Estimates for ideal, clean interfaces

At the estimated r2SCAN+rVV10 level, tantalum nitride (11-20) [P-6m2] on top of PtSn2(110) [Fm-3m] shows a work of separation (WoS) of 2.17 J/m2.

According to estimated r2SCAN+rVV10, copper(111) [Fm-3m] on top of hafnium(0001) [P63/mmc] has a work of separation (WoS) of 4.07 J/m2.

At the estimated r2SCAN+rVV10 level, HoRh(100) [Pm-3m] on top of hafnium disilicide (010) [Cmcm] shows a work of separation (WoS) of 4.94 J/m2.

At the estimated r2SCAN+rVV10 level, TiTc(110) [Pm-3m] on top of praseodymium oxytelluride (103) [I4/mmm] (remark: this method failed a lab check: work of separation) shows a work of separation (WoS) of 1.95 J/m2.

According to estimated r2SCAN+rVV10, sodium hydride (100) [Fm-3m] on top of rubidium calcium fluoride (100) [Pm-3m] has a work of separation (WoS) of 0.4 J/m2.

At the estimated r2SCAN+rVV10 level, InGaP2(001) [P-4m2] [zincblende (100)] on top of cesium oxide (10-14) [R-3m] shows a work of separation (WoS) of 1.13 J/m2.

At the estimated r2SCAN+rVV10 level, scandium monotelluride (10-10) [P63/mmc] on top of lithium sulfide (111) [Fm-3m] (remark: this method failed a lab check: work of separation) shows a work of separation (WoS) of 0.18 J/m2.

At the estimated r2SCAN+rVV10 level, molybdenum dioxide (100) [P21/c] on top of thallium fluoride (100) [Pbcm] (remark: this method failed a lab check: work of separation) shows a work of separation (WoS) of 0.52 J/m2.

At the estimated r2SCAN+rVV10 level, tungsten ditelluride (001) [Pmn21] on top of technetium(0001) [P63/mmc] shows a work of separation (WoS) of 1.68 J/m2.

According to estimated r2SCAN+rVV10, hafnium digermanide (001) [Cmcm] on top of tungsten disilicide (101) [I4/mmm] has a work of separation (WoS) of 2.53 J/m2.

At the estimated r2SCAN+rVV10 level, bismuth(0001) [R-3m] on top of Al5C3N(0001) [P63/mmc] (remark: this method failed a lab check: work of separation) shows a work of separation (WoS) of 0.44 J/m2.

According to estimated r2SCAN+rVV10, niobium digermanide (10-10) [P6222] on top of V3Sb(110) [Pm-3n] has a work of separation (WoS) of 5.16 J/m2.

According to estimated r2SCAN+rVV10, YAg(110) [Pm-3m] on top of RuIn3(101) [P42/mnm] (remark: this method failed a lab check: work of separation) has a work of separation (WoS) of 2.28 J/m2.

According to estimated r2SCAN+rVV10, actinium(111) [Fm-3m] on top of RbHoO2(10-11) [R-3m] (remark: this method failed a lab check: work of separation) has a work of separation (WoS) of 0.92 J/m2.

According to estimated r2SCAN+rVV10, lutetium(0001) [P63/mmc] on top of aluminum diboride (0001) [P6/mmm] has a work of separation (WoS) of 4.29 J/m2.

At the estimated r2SCAN+rVV10 level, Zr5Si3(0001) [P63/mcm] on top of KTbS2(0001) [R-3m] (remark: this method failed a lab check: work of separation) shows a work of separation (WoS) of 0.94 J/m2.